Estimates, from a fitted model

ML-estimated highest zone-centre phonon frequency [cm⁻¹]:
MgS3Ti, 394
Y3.96Sc0.04GeTe4, 211
In0.78Ga0.22As, 242
HoInO, 439
orthorhombic Hg3Br2O2 (Pnma, #62), 539
Ni10Ge3O16, 700
BaLa2NiO5, 728
Ca2PrNbO6, 755
Ti4Ag6S3O20, 1153
Hf0.7Ti0.3SiO4, 1037
Fe2.85Ti0.15O4, 660
AgAsOF4, 876
CrMg3, 282
KAl4BrO9, 946
Al5Mo0.97Fe0.03, 401
BaNaPSe4, 437